# Estimates from a network trained on simulations for real and hypothetical materials

Ga₆B₄Se₁₀S₅ (space group No. 25) / ML-HSE06+D3 / density: 4.5 g/cm^3
body-centered cubic Ag₃PO₄(110) on top of trirutile-type Bi₂MgO₆(101) / ML-r²SCAN+rVV10 / d_min (film–substrate): 2.1 Å